A fitted model's guesses for real and hypothetical materials (not simulated directly).

Calculations on glassy (Y0.56Bi0.39Al0.05)2O3 with ML-r²SCAN+rVV10 (remark: a learned potential made the glass) yield an energy of formation of -2.84 eV/atom.
With ML-r²SCAN+rVV10, we obtain for amorphous Ge32Sb26Se42 (remark: a learned potential made the glass) an energy of formation of -0.07 eV/atom.
With ML-r²SCAN+rVV10, we obtain for amorphous Nb49Ti32Hf19 oxide (remark: a learned potential made the glass) an energy of formation of -3.14 eV/atom.
With ML-r²SCAN+rVV10, we obtain for glassy Zn27.5Te9.2Al7O56.3 (remark: a learned potential made the glass) an energy of formation of -1.81 eV/atom.
With ML-r2SCAN, we obtain for amorphous Ni84Pd16 (remark: a learned potential made the glass) an energy of formation of 0.18 eV/atom.
With ML-r²SCAN+rVV10, we obtain for amorphous C54H30Al10Ni6 at 2.788 g/cm³ (remark: a learned potential made the glass) an energy of formation of 0.31 eV/atom.
With ML-r²SCAN+rVV10, we obtain for glassy Si30.5B5.8O51.6N12.1 (remark: a learned potential made the glass) an energy of formation of -2.47 eV/atom.
With ML-r²SCAN+rVV10, we obtain for glassy Hf22.7Y10.6La2.1O64.5 (remark: a learned potential made the glass) an energy of formation of -3.77 eV/atom.
Calculations on glassy arsenic-selenium-sulfur (21 at.% As, 44 at.% Se and 35 at.% S) with ML-r²SCAN+rVV10 (remark: a learned potential made the glass) yield an energy of formation of 0.04 eV/atom.
Calculations on glassy Si11.2Zr9.3Ta8.3Ti3.2O68.1 with ML-r²SCAN+rVV10 (remark: a learned potential made the glass) yield an energy of formation of -3.18 eV/atom.
With ML-r²SCAN+rVV10, we obtain for glassy Ta19.8Si10.2O70 (remark: a learned potential made the glass) an energy of formation of -3.00 eV/atom.
With ML-r²SCAN+rVV10, we obtain for glassy silicon-antimony-tellurium (19 at.% Si, 31 at.% Sb and 50 at.% Te) (remark: a learned potential made the glass) an energy of formation of 0.05 eV/atom.
With ML-r²SCAN+rVV10, we obtain for glassy Ta3TeSe6 (remark: a learned potential made the glass) an energy of formation of -0.74 eV/atom.
Calculations on glassy (Zr0.47Sn0.3Si0.23)O2 with ML-r²SCAN+rVV10 (remark: a learned potential made the glass) yield an energy of formation of -2.89 eV/atom.
Calculations on amorphous Al53Co31Si16 oxide with ML-r²SCAN+rVV10 (remark: a learned potential made the glass) yield an energy of formation of -2.79 eV/atom.
Calculations on glassy Si0.44Ca0.42B0.14O1.1N0.27 with ML-r²SCAN+rVV10 (remark: a learned potential made the glass) yield an energy of formation of -2.73 eV/atom.